Neural-network predictions:

Compound & Symmetry & Method & Remark & Maximum zone-center phonon frequency (no LO-TO splitting) [1/cm] \\
\hline
SrLaVO4 & P-42m & ML-r2SCAN+U & without LO-TO splitting & 653 \\
Ba5Ta2O10 & Cmc21 & ML-r2SCANh & without LO-TO splitting & 819 \\
NaPtGa2 & Pnma & ML-r2SCAN & without LO-TO splitting & 255 \\
SnTeO4 & Pbcn & ML-r2SCANh & without LO-TO splitting & 782 \\
Sc2Ga4TeO12 & R-3 & ML-r2SCAN & without LO-TO splitting & 749 \\
BaNiAsF & P4/nmm & ML-r2SCAN & without LO-TO splitting & 280 \\
BiNiTe & P213 & ML-r2SCAN & without LO-TO splitting & 178 \\
RaC2O5 & Pna21 & ML-HSE06 & without LO-TO splitting & 1742 \\
K3CuP2S7 & P21/c & ML-r2SCAN & without LO-TO splitting & 605 \\
MgSiP2 & I-42d & ML-HSEsol & without LO-TO splitting & 493 \\
Ba7ZnB3O14 & Pma2 & ML-r2SCAN & without LO-TO splitting & 1205 \\
NaAgCuF6 & P42nm & ML-r2SCAN+U & without LO-TO splitting & 525 \\